Estimates, from a fitted model

The ML-estimated band gap of Hf3Cu2S8 lies near 1.46 eV.
Eu0.2Ba0.8B6 displays an ML-estimated hardness of 22.9 GPa.